Surrogate-model predictions for real and hypothetical materials (not first-principles results).

With ML-r2SCAN+rVV10, we obtain for the Cu3FrSeS (0001) surface in P3m1 an E_vac − E_VBM of 2.82 eV. Calculations on the Nb7ZrNa25O32 (11-1) surface in P1 with ML-r2SCAN yield an E_vac − E_VBM of 4.17 eV. Calculations on the Sr2OTe (001) surface in Pmmn with ML-r2SCAN yield an E_vac − E_VBM of 4.29 eV. Calculations on the Cr2GeTeO8 (100) surface in Cmmm with ML-r2SCAN yield an E_vac − E_VBM of 6.43 eV. Calculations on the olivine-type SnMg2S4 (100) surface with ML-r2SCAN yield an E_vac − E_VBM of 6.92 eV. With ML-r2SCAN, we obtain for the KPbSeF (101) surface in P21/m an E_vac − E_VBM of 4.26 eV. Calculations on the (10-12) surface of CoV2O6 in P-31m with ML-r2SCAN yield an E_vac − E_VBM of 6.75 eV. With ML-r2SCAN+rVV10, we obtain for the Np2BaCs2S7 (103) surface in I4/mmm an E_vac − E_VBM of 4.73 eV. With ML-r2SCAN, we obtain for the (20-1) surface of CaGd4Bi4O13 in C2/m an E_vac − E_VBM of 5.04 eV. Calculations on the Re2TlKO8 (001) surface in P-1 with ML-r2SCAN yield an E_vac − E_VBM of 7.05 eV. Calculations on the C4H8Cl4O2Te (010) surface in Cmcm with ML-r2SCAN yield an E_vac − E_VBM of 6.53 eV. Calculations on the GaCsH3 (0001) surface in P-3m1 with ML-r2SCAN yield an E_vac − E_VBM of 3.49 eV.